At the ML-r2SCAN+rVV10 level, Ge6PbSe8 [R-3] shows a bulk-to-shear modulus ratio of 1.85.

At the ML-r2SCAN meta-GGA level, Ca4PoSe3 [R-3m] shows a Debye temperature ΘD based on the mean phonon frequency ⟨ω⟩ of 268 K.

According to ML-r2SCAN meta-GGA, Au2Ir2PrSi2 [P-6m2] has a solar absorptance of an opaque sample of 44.1 %.

According to ML-r2SCAN+rVV10 shifted to the HSE06 gap, As2CaMgSr [Cmc2_1] has an ideal PCE at 0.5 μm absorber thickness (direct transitions only) of 16.8 %.

According to ML-r2SCAN meta-GGA, Ca8Ga2NPd [Cmmm] has an ε2 at 633 nm of 12.0.

At the ML-r2SCAN+rVV10 level, Cl4HfI2Rb2 [C2/m] shows an energy separation ΔE to the next valence band of 0.038 eV.

According to ML-r2SCAN meta-GGA, CoLa2O6Sn [C2/m] has an amorphous limit of the lattice thermal conductivity of 1.13 W/m-K.

According to ML-r2SCAN+SOC, Al2Ge5O13 [C2/c] has a spin-splitting energy ΔE (CB) of 0.0 meV.

At the ML-r2SCAN meta-GGA level, IrPt4Zn3 [I4/mmm] shows a Poisson's ratio of 0.340.

According to ML-DD-RSH-CAM, Si substituting for Al in Al2GeSb2 [Imm2] (remark: further charges may be stable) has an E_CBM - E(+/0) of 0.04 eV.

According to ML-r2SCAN meta-GGA, ordered SrNi2Sb1.5P0.5 [P-4m2] has an unscreened Drude plasma energy of 3.77 eV.

According to ML-r2SCAN with HSE06 band edges, Sn on Bi's site in Bi2Al4O9 [Pbam] (remark: further charges may be stable) has an E_CBM - E(0/−) of 1.97 eV.